Surrogate-model predictions

[ML-r2SCAN+rVV10] Pbcm TlF(100) on I-42d CuBS2(101): work of separation = 0.43 J/m²